Compound & Space group & Theory & G [GPa] \\
\hline
Cd2Ge3O8 & C2/m, #12 & ML-PBEsol & 50 \\
BaMg2O3 & Pmmn & ML-r2SCAN+rVV10 & 60 \\